Estimated by a model fitted to DFT

surrogate HSE06 predicts that the first-neighbour pair formed by the Cl_C substitutional defect and the F_C substitutional defect in 4H-SiC (remark: shallow levels aren't counted) has a location of ε(+2/+1) above the valence band edge of 2.2 eV. ML-HSE06 predicts that substitutional Mo on the Sc site next to a single C atom replacing O in bixbyite Sc2O3 (remark: shallow levels aren't counted) has a 0/-1 charge-state transition energy above the VBM of 3.58 eV. surrogate HSE06 gives Ag on Al's site next to Mn on Al's site in wurtzite AlN (remark: shallow levels aren't counted) a charge transition level (-1/-2) below the conduction band minimum of 3.07 eV. ML-HSE06 predicts that the V_O-Be_i pair in α-Al2O3 has a binding energy (positive if they attract) (between neutral defects) of 1.52 eV. ML-HSE06 predicts that Ga on Si's site next to interstitial Cl in silicon has a binding energy (positive if they attract) (Ga_Si(-1) + Cl_i(+1) → Ga_Si–Cl_i(0)) of 0.76 eV. ML-estimated r2SCAN gives Sb on interstitial sites, q = -1 in YF3 (orthorhombic) a migration barrier of 0.61 eV. estimated HSE06 predicts that a complex of a N atom occupying an O site and P in place of one O atom in monoclinic HfO2 [P21/c] has an association energy for N_O(-1) + P_O(+1) → N_O–P_O(0) of 1.36 eV. ML-predicted HSE06 gives the Be-on-In substitution adjacent to the Ge_In substitutional defect in bixbyite In2O3 a binding energy for all-neutral constituents of 1.9 eV.